Neural-network predictions for materials that may not exist (not calculations)

With ML-r²SCAN+rVV10 with HSE06 band edges, we obtain for an orthorhombic PbZrO₃(001)/monoclinic Ba₃P₁₄(101̄) heterostructure a valence offset (film less substrate) of -0.93 eV.